Estimates, from a fitted model

Columns: ML-estimated band-gap energy [eV]; ML-estimated volume per atom [Å³]; ML-estimated bulk modulus [GPa]
GeSe₄SmTl = 1.71 27.9 30
Na₀.₉₆Tl₀.₀₄Cl (sodium thallium chloride) = 7.32 23.1 24
As₂Cs₂PdSe₆ = 1.29 31.4 16
K3Er(PO4)2 = 7.43 14.62 55
Sb2Se0.2Te0.8S2 = 0.98 26.9 31
Ag₂ZnSn₀.₁₁Ge₀.₈₉S₄ = 2.43 21.6 61
BInLi₂Se₄ = 2.81 22.0 43
Cs₂Gd₄Cu₄S₉ (cesium gadolinium copper sulfide) = 2.00 22.8 53
BaYHf4N7 = 2.29 14.12 170
AlAgH4 = 3.64 11.59 24
Rb0.6K0.4LiSi2O5 = 7.10 13.58 53
KMnSr₃N₃ (potassium manganese strontium nitride) = 0.87 20.8 56
NaO₆S₂Sc = 5.65 13.82 40
monoclinic BiO₈S₂V (P2₁/c) = 2.27 13.05 45
AsCa₂O₆Re = 1.35 12.97 110
BeIn₂As₂ (beryllium indium arsenide) = 0.67 22.2 60